Output of a DFT surrogate for possibly hypothetical materials (not simulated directly):

[ML-r2SCAN] hexagonal AlNbO3 in P-6m2, no. 187: ε(0) = 13.1
[ML-r2SCAN] orthorhombic La3Tl5 in Cmcm, no. 63: enthalpy of formation = -0.54 eV/atom
[ML-r2SCAN+rVV10] monoclinic Sr2NiPaO6 (001) surface in C2/m, no. 12: IP = 3.95 eV
[ML-r2SCAN] Ni3Mo on amorphous Al2O3 with 4.5 O/nm² between them (remark: a learned potential made the glass): unrelaxed W_ad = 2.13 J m-2
[ML-r2SCAN] tetragonal Co2RhGe in P4/mmm, no. 123: estimated bandgap = 0.00 eV
[ML-r2SCAN+rVV10] Ni3ZnBe2 in P4/mmm: enthalpy of formation = -0.39 eV/atom
[ML-r2SCAN+rVV10] InBi2Te4 homobilayer (remark: this method failed a lab check): work of separation = 0.331 J m-2
[ML-HSE06] orthorhombic ZnBeSe2 in Pmn21, no. 31: high-frequency dielectric constant = 5.82
[ML-LDA] hexagonal BaAuGa in P63/mmc, no. 194: estimated bandgap = 0.00 eV
[ML-r2SCAN+rVV10 with HSE06 band edges] P-421m BaSe3(001) on P-3m1 Mg3Nb6O11(01-12): valence band offset of the film with respect to the substrate = -0.77 eV
[ML-r2SCAN+rVV10] tetragonal Sr4As2O (110) on tetragonal Ga2AsP (001) [zincblende (100)] (remark: this method failed a lab check): work of separation = 1.02 J m-2
[ML-r2SCAN+rVV10] Se5S8 in C2/m, (711) surface: γ_surf = 0.17 J m-2